amorphous Al53La21Te16B10 oxynitride with 16% N / ML-r2SCAN (remark: a learned potential made the glass) / static dielectric constant: 13.7
melt-quenched amorphous Hf32.5Si4.9O38.2N24.4 / ML-r2SCAN (remark: a learned potential made the glass) / static dielectric constant: 21.2
melt-quenched amorphous ITZO (In:Sn:Zn = 63:22:15) / ML-r2SCAN (remark: a learned potential made the glass) / static dielectric constant: 15.7
melt-quenched amorphous Al-Si-Zn-O (cation ratio Al:Si:Zn = 60:21:19) / ML-r2SCAN (remark: a learned potential made the glass) / static dielectric constant: 8.1
melt-quenched amorphous Al-Hf-Zr-O (cation ratio Al:Hf:Zr = 54:34:12) / ML-r2SCAN (remark: a learned potential made the glass) / static dielectric constant: 14.1
amorphous Hf85Sr10Ti2Si3 oxide / ML-r2SCAN (remark: a learned potential made the glass) / static dielectric constant: 17.8
melt-quenched amorphous phosphorus-selenium-sulfur (16 at.% P, 46 at.% Se and 38 at.% S) / ML-r2SCAN (remark: a learned potential made the glass) / static dielectric constant: 7.18
amorphous Ti58Fe21Ta13Al8 oxide / ML-r2SCAN (remark: a learned potential made the glass) / static dielectric constant: 23.4
amorphous Hf25Sb14Te61 / ML-r2SCAN (remark: a learned potential made the glass) / static dielectric constant: 25.2
melt-quenched amorphous gallium-germanium-tellurium-selenium (32 at.% Ga, 6 at.% Ge, 48 at.% Te and 14 at.% Se) / ML-r2SCAN (remark: a learned potential made the glass) / static dielectric constant: 16.4
amorphous Hf70Al23B7 oxide / ML-r2SCAN (remark: a learned potential made the glass) / static dielectric constant: 15.9
melt-quenched amorphous Mg-Al-B-O (cation ratio Mg:Al:B = 45:39:16) / ML-r2SCAN (remark: a learned potential made the glass) / static dielectric constant: 8.3